Neural-network predictions for possibly hypothetical materials

ML-r2SCAN+rVV10 run on InGaAs2 (100) [zincblende (110)]/MoO3 (100) (remark: this method failed a lab check) finished: work of separation = 0.37 J m⁻²
ML-r2SCAN+rVV10 run on Pm-3m MgAu(100) on R-3m RbLuSe2(0001) (remark: this method failed a lab check) finished: work of separation = 0.32 J m⁻²
ML-r2SCAN+rVV10 run on NaYS2 (0001)/Si (110) (remark: this method failed a lab check) finished: work of separation = 0.31 J m⁻²
ML-r2SCAN+rVV10 run on MgTe2 (110)/Bi2GeO5 (110), coincidence cell 2 (remark: this method failed a lab check) finished: work of separation = 0.94 J m⁻²
ML-r2SCAN+rVV10 run on YSb (100)/SnSe2 (0001) (remark: this method failed a lab check) finished: work of separation = 0.60 J m⁻²
ML-r2SCAN+rVV10 run on ZrSe2 (0001)/ScRh3 (100) (remark: this method failed a lab check) finished: work of separation = 1.87 J m⁻²
ML-r2SCAN+rVV10 run on P-3m1 CaI2(0001) on Fm-3m LiF(100) (remark: this method failed a lab check) finished: work of separation = 0.17 J m⁻²
ML-r2SCAN+rVV10 run on Im-3m Nb(110) on Fm-3m PbSe(100) (remark: this method failed a lab check) finished: work of separation = 2.36 J m⁻²
ML-r2SCAN+rVV10 run on Bi2Se3 (0001)/Pd3P2S8 (0001) (remark: this method failed a lab check) finished: work of separation = 0.13 J m⁻²
ML-r2SCAN+rVV10 run on GaP (100)/GaAs (110) (remark: this method failed a lab check) finished: work of separation = 1.51 J m⁻²
ML-r2SCAN+rVV10 run on Ta (110)/Bi2TeO5 (100) (remark: this method failed a lab check) finished: work of separation = 4.12 J m⁻²
ML-r2SCAN+rVV10 run on P-6m2 WN(0001) on Pnma GdAlO3(110) (remark: this method failed a lab check) finished: work of separation = 2.46 J m⁻²